Machine-learning estimates, not calculations

ML-predicted r2SCAN+rVV10 predicts that Pnma SrRuO3(010) on P4/nmm NdOBr(001) (remark: this method failed a lab check: work of separation) has an interface separation energy of 0.65 J/m2.

ML-predicted r2SCAN+rVV10 predicts that tetragonal ditantalum boride (211) grown on cubic aluminum(110) has an interface separation energy of 3.49 J/m2.

ML-predicted r2SCAN+rVV10 gives Pmmn CuTe(001) on Fd-3m TiW(100) [bcc (100)] an interface separation energy of 2.41 J/m2.

ML-predicted r2SCAN+rVV10 gives cubic aluminum(110) grown on tetragonal neodymium oxytelluride (103) (remark: this method failed a lab check: work of separation) an interface separation energy of 0.99 J/m2.

ML-predicted r2SCAN+rVV10 predicts that cubic HfW2(111) grown on cubic argon(111) (remark: this method failed a lab check: work of separation) has an interface separation energy of 0.24 J/m2.

ML-predicted r2SCAN+rVV10 gives trigonal discandium carbide (10-10) grown on orthorhombic lanthanum indate (100) (remark: this method failed a lab check: work of separation) an interface separation energy of 2.57 J/m2.

ML-predicted r2SCAN+rVV10 predicts that orthorhombic Ru5Si3(110) grown on cubic gold(110) has an interface separation energy of 3.47 J/m2.

ML-predicted r2SCAN+rVV10 predicts that rhombohedral Pt3Te4(0001) grown on tetragonal copper indium sulfide (110) (remark: this method failed a lab check: work of separation) has an interface separation energy of 0.39 J/m2.

ML-predicted r2SCAN+rVV10 gives R-3m HgIn(10-14) on P6/mmm TaB2(10-12) an interface separation energy of 2.32 J/m2.

ML-predicted r2SCAN+rVV10 predicts that tetragonal barium triselenide (001) grown on orthorhombic zirconia(100) has an interface separation energy of 0.63 J/m2.

ML-predicted r2SCAN+rVV10 gives orthorhombic titanium monoboride (001) grown on cubic rubidium germanium iodide (100) (remark: this method failed a lab check: work of separation) an interface separation energy of 1.72 J/m2.

ML-predicted r2SCAN+rVV10 gives tetragonal yttrium disilicide (001) grown on tetragonal AlInAs2(001) [zincblende (100)] (remark: this method failed a lab check: work of separation) an interface separation energy of 1.27 J/m2.

ML-predicted r2SCAN+rVV10 gives hexagonal zirconium monotelluride (10-11) grown on hexagonal Nb5N6(0001) an interface separation energy of 1.75 J/m2.

ML-predicted r2SCAN+rVV10 gives orthorhombic Cu3Al(001) grown on hexagonal molybdenum phosphide (10-10) an interface separation energy of 2.34 J/m2.

ML-predicted r2SCAN+rVV10 gives cubic triiron aluminide (100) grown on cubic lanthanum dihydride (110) an interface separation energy of 1.84 J/m2.

ML-predicted r2SCAN+rVV10 predicts that cubic ScNi2(111) grown on hexagonal Ta2GaC(0001) has an interface separation energy of 5.19 J/m2.